Rough figures, taken from calculations and perturbed at random

m-HfO2, v(Hf)–W(Hf) complex; approximate HSE06 (remark: W_Hf–v_Hf can rearrange into a lower defect; v_Hf(-4) may not be converged); complex binding energy (W(Hf)^{••} + v(Hf)′′′′ → (W(Hf)–v(Hf))′′, energy cost of separating the pair): 3.07 eV
4H-SiC in P63mc, Al on Si's site next to Ti on Si's site; approximate HSE06; complex binding energy (Al(Si)′ + Ti(Si)^{×} → (Al(Si)–Ti(Si))′, energy cost of separating the pair): 0.42 eV